Properties predicted by machine learning for possibly hypothetical materials (not first-principles results):

## monoclinic AlCsTe3(320) surface (P2_1/c, #14)
ML-r2SCAN+rVV10 results
γ_surf: 0.20 J m-2

## BaBi3Fe3ZrO12 (R3)
ML-r2SCAN+U and HSE06 results
electronic contribution to the dielectric constant: 5.61

## orthorhombic C6Mn3NbSc6W2 (Pmmm, #47)
ML-r2SCAN results
formation energy per atom: -0.45 eV/atom

## AgCd2InSe4 (I-42m), N on Se's site
ML-HSE06 results
remark: further charges may be stable
acceptor level (0/−) above Ev: 0.20 eV

## trigonal As3La2Sr (P-3m1, #164)
ML-r2SCAN+rVV10 results
predicted band gap Eg: 0.00 eV

## SiGeMo2W2N2 (I212121)
ML-r2SCAN results
bare plasma frequency ωpl: 3.61 eV

## tetragonal Ba2Ca2Sb2Te (I4/mmm, #139)
ML-r2SCAN+rVV10 results
predicted band gap Eg: 0.86 eV

## TaC(100)/monolayer PtTe2 junction
ML-r2SCAN+rVV10 with HSE06 band edges results
remark: this method failed a lab check
φBn: 0.53 eV

## β-Al0.5In0.25Ga1.25O3/β-In0.25Al0.75GaO3 heterojunction grown on β-Al1.25In0.5Ga0.25O3(−201)
an ML model of a dielectric-dependent hybrid+SOC results
remark: this method failed a lab check
hole barrier from the first layer into the second layer: 0.11 eV

## EuHf2Zr2SbP (P4/mmm)
ML-r2SCAN results
predicted band gap Eg: 0.00 eV

## orthorhombic AsPSnZn (I2_12_12_1, #24), carbon-on-arsenic substitution
ML-DD-RSH-CAM results
remark: further charges may be stable
acceptor level (0/−) above Ev: 0.00 eV

## orthorhombic Al2B2O7Sr(111) surface (Cmcm, #63)
ML-r2SCAN results
γ_surf: 1.07 J m-2